Ca5BaSb4 (P-3m1, no. 164) has a room-temperature ML-estimated ionisation potential of 4.51 eV.